Task: estimate the ML-r2SCAN with HSE06's shift result for amorphous Al67Ni33 oxide (remark: a learned potential made the glass; this method failed a lab check).
Answer: refractive index at 633 nm 1.785

Task: estimate the ML-r2SCAN with HSE06's shift result for non-crystalline SiO<sub>2</sub>-CaO (molar ratio 97:3) (remark: a learned potential made the glass; this method failed a lab check).
Answer: refractive index at 633 nm 1.474

Q: What does ML-r2SCAN with HSE06's shift give for non-crystalline Al<sub>2</sub>O<sub>3</sub>-B<sub>2</sub>O<sub>3</sub>-SiO<sub>2</sub>-La<sub>2</sub>O<sub>3</sub> (molar ratio 26.9:26.1:31.9:15.1) (remark: a learned potential made the glass; this method failed a lab check)?
A: The refractive index at 633 nm is 1.663.

Q: What does ML-r2SCAN with HSE06's shift give for non-crystalline GeO<sub>2</sub>-ZnO (molar ratio 81:19) (remark: a learned potential made the glass; this method failed a lab check)?
A: The refractive index at 633 nm is 1.720.

Q: What does ML-r2SCAN with HSE06's shift give for non-crystalline Si<sub>0.51</sub>Y<sub>0.49</sub>O<sub>0.64</sub>N<sub>0.75</sub> (remark: a learned potential made the glass; this method failed a lab check)?
A: The refractive index at 633 nm is 2.060.

Q: What does ML-r2SCAN with HSE06's shift give for amorphous Zn56Te44 oxide (remark: a learned potential made the glass; this method failed a lab check)?
A: The refractive index at 633 nm is 2.067.

Task: estimate the ML-r2SCAN with HSE06's shift result for amorphous Si50Li28P22 oxide (remark: a learned potential made the glass; this method failed a lab check).
Answer: refractive index at 633 nm 1.504

Q: What does ML-r2SCAN with HSE06's shift give for non-crystalline In<sub>2</sub>O<sub>3</sub>-BaO (molar ratio 68.1:31.9) (remark: a learned potential made the glass; this method failed a lab check)?
A: The refractive index at 633 nm is 2.087.

Task: estimate the ML-r2SCAN with HSE06's shift result for non-crystalline HfO<sub>2</sub>-SiO<sub>2</sub>-La<sub>2</sub>O<sub>3</sub>-Ta<sub>2</sub>O<sub>5</sub> (molar ratio 53:36.5:6.1:4.4) (remark: a learned potential made the glass; this method failed a lab check).
Answer: refractive index at 633 nm 1.884

Q: What does ML-r2SCAN with HSE06's shift give for non-crystalline Nb<sub>2</sub>O<sub>5</sub>-WO<sub>3</sub> (molar ratio 51.5:48.5) (remark: a learned potential made the glass; this method failed a lab check)?
A: The refractive index at 633 nm is 2.016.

Task: estimate the ML-r2SCAN with HSE06's shift result for amorphous Ge66Zn34 oxide (remark: a learned potential made the glass; this method failed a lab check).
Answer: refractive index at 633 nm 1.796

Q: What does ML-r2SCAN with HSE06's shift give for non-crystalline HfO<sub>2</sub>-Sc<sub>2</sub>O<sub>3</sub>-Al<sub>2</sub>O<sub>3</sub> (molar ratio 76.5:13:10.5) (remark: a learned potential made the glass; this method failed a lab check)?
A: The refractive index at 633 nm is 2.037.